Compound & Symmetry & System & Theory & Work function [eV] \\
\hline
SrHf3 & I4/mmm & (001) surface & ML-DFT (r2SCAN) & 2.47 \\
GaMg$_8$Zn$_2$ & C2/m & (101)-oriented surface & ML-DFT (r2SCAN) & 3.76 \\